Machine-learning estimates, not calculations

ML-predicted r²SCAN+rVV10 run on Mo2C(010) [Pbcn] on top of YbIn(110) [Pm-3m] finished: work of separation = 3.2 J/m²